{"formula": "a-Hf0.69Te0.15Al0.08Y0.08O1.92", "xc": "ML-r2SCAN+rVV10", "remark": "a learned potential made the glass", "ΔE_form [eV per atom]": -3.31}
{"formula": "Sn6ScO2", "sg": "P-4", "xc": "ML-DFT (r2SCAN)", "ΔEf [eV per atom]": -0.98}
{"formula": "Cu3AsS4", "sg": "P321", "case": "(0001) slab", "xc": "ML-DFT (r2SCAN)", "work function [eV]": 5.18}
{"formula": "a-Cu0.27Si0.73 (mass density 2.129 g cm⁻³)", "xc": "ML-DFT (r2SCAN)", "remark": "a learned potential made the glass", "zero-frequency dielectric constant": 16.7}